Every entry in this file is a machine-learned estimate of what the listed functional would return, not a calculated or measured result. Some random noise has been added.

ML-predicted r2SCAN predicts the relaxed work of separation (cost per unit area of detaching the film, with the impurity on the more favourable face) for the Au(001)/Li2SiO3(100) (lithium metasilicate structure) stack with 14.1 F atoms per square nanometre between the layers (remark: not checked against measurements) to be 0.2 J/m².
Modelling the Sn-on-Si substitution at the interface of NiZn on Si(001) (remark: an idealized interface) with ML-predicted r2SCAN, one finds that the dopant segregation energy is -0.3 eV.
For the segregation energy (energy change on moving the dopant from inside the semiconductor to its most stable interface site) of the Na_i defect at the plane of contact between WB and Si(110) (remark: an idealized interface), ML-predicted r2SCAN yields -2.40 eV.
The relaxed separation energy per unit area obtained with ML-predicted r2SCAN+rVV10 for NiAl(110) deposited over 8.0e14 Ti atoms per square centimetre on Ni2B(112) (CuAl2 structure) (remark: this method has passed no lab check, and failed one on pairs that react) is 3.32 J/m².
If ML-predicted HSE06 is used for the W interstitial directly beside interstitial Nb in AlAs (F-43m) (remark: all defects neutral), the resulting pair binding energy is 0.76 eV.
The capture energy (drop in energy on adding one neutral interstitial to the neutral cluster) that ML-predicted HSE06 assigns to interstitial Co held at a vacant site bordered by four P in substitutional positions in silicon is 2.6 eV.
ML-predicted HSE06 pair binding energy (neutral charge states, negative if unbound) for the Ni adatom next to a vacancy left by a missing W atom in monolayer WS2: 4.35 eV.
With the ML-predicted HSE06 functional, the neutral binding energy (referenced to the two isolated neutral defects, positive if pairing is favoured) for LaAlO3 (R-3c) containing one N atom in an interstitial position and Mg substituting for La as nearest neighbours works out to 1.7 eV.
Entry for Ta(110) on baddeleyite-type HfO2(001) with a sheet density of 1.4e15 Cl atoms per cm² between them (remark: not checked against measurements): ML-predicted r2SCAN relaxed work of separation (impurity left on the energetically preferred surface) = 0.42 J/m².
In the ML-predicted r2SCAN description of P on a host lattice site at the interface that SiGe(001) forms with amorphous Si0.6Ca0.4O1.16N0.29 (remark: an idealized interface; a learned potential made the glass), the minimum segregation energy (interface minus semiconductor interior, at the most favourable site) is -0.2 eV.
Property: segregation energy (dopant energy at the best interface site minus that inside the semiconductor); system: N at an interstitial site at the V3B2/Si(001) interface (remark: an idealized interface); ML-predicted r2SCAN value: -1.78 eV.
Estimated solute segregation energy (energy with the dopant at its preferred interface site less that with it in the semiconductor) for the S_i defect at the junction of Fe and Ge(110) (remark: an idealized interface) (ML-predicted r2SCAN): -3.74 eV.
